Estimates for ideal, clean interfaces

When I4_1/amd gadolinium vanadate (100) deposited on Fm-3m SnF3(111) is calculated with surrogate r2SCAN+rVV10, the work of separation (WoS) is 0.5 J/m2.
We ran surrogate r2SCAN+rVV10 on lead(111) in contact with indium tantalate (−111) (wolframite type) (remark: this method failed a lab check: a work of adhesion's change between two substrates) and found that its interfacial cleavage energy is 0.56 J/m2.
We ran surrogate r2SCAN+rVV10 on molybdenum(110) in contact with tungsten trioxide (−101) (monoclinic tungsten trioxide type) (remark: this method failed a lab check: a work of adhesion's change between two substrates) and found that its interfacial cleavage energy is 1.37 J/m2.
When Fd-3m YIr2(111) on Fm-3m PbF2(111) is calculated with surrogate r2SCAN+rVV10 (remark: this method failed a lab check: work of separation), the work of separation (WoS) is 1.8 J/m2.
We ran surrogate r2SCAN+rVV10 on Pbam Ti9Se2(010) deposited on I4/m Ta4N5(001) and found that its work of separation (WoS) is 2.48 J/m2.
We ran surrogate r2SCAN+rVV10 on Pnma PtSi(101) on Pm-3m LiTl(100) and found that its work of separation (WoS) is 2.26 J/m2.
When P42/mnm RuO2(110) on F-43m InAs(100) is calculated with surrogate r2SCAN+rVV10 (remark: this method failed a lab check: work of separation), the work of separation (WoS) is 1.53 J/m2.
When gold(001) in contact with silica(100) (rutile structure) is calculated with surrogate r2SCAN+rVV10 (remark: this method failed a lab check: a work of adhesion's change between two substrates), the interfacial cleavage energy is 0.4 J/m2.
We ran surrogate r2SCAN+rVV10 on Fd-3m LaPt2(111) deposited on P3_121 gallium phosphate (0001) (remark: this method failed a lab check: work of separation) and found that its work of separation (WoS) is 3.45 J/m2.
We ran surrogate r2SCAN+rVV10 on R-3m Ti5Al2C3(0001) on R-3m Y2C(0001) and found that its work of separation (WoS) is 2.65 J/m2.
We ran surrogate r2SCAN+rVV10 on Fm-3m yttrium dodecaboride (100) deposited on Pm-3m YMg(100) and found that its work of separation (WoS) is 3.73 J/m2.
When Cu3Au(111) in contact with yttrium disilicate (111) (thortveitite type) is calculated with surrogate r2SCAN+rVV10 (remark: this method failed a lab check: a work of adhesion's change between two substrates), the interfacial cleavage energy is 0.81 J/m2.
We ran surrogate r2SCAN+rVV10 on I4/mmm WSi2(101) on Fd-3m ZrW2(110) and found that its work of separation (WoS) is 4.91 J/m2.
We ran surrogate r2SCAN+rVV10 on Fm-3m thallium hexachloroplatinate (111) deposited on R-3m bismuth telluride (0001) and found that its work of separation (WoS) is 0.26 J/m2.
When C2/m CuAl(001) deposited on Pm-3m PaIr3(100) is calculated with surrogate r2SCAN+rVV10, the work of separation (WoS) is 5.6 J/m2.
We ran surrogate r2SCAN+rVV10 on Fm-3m cesium tellurium chloride (100) deposited on P3_121 germanium dioxide (01-11) and found that its work of separation (WoS) is 0.4 J/m2.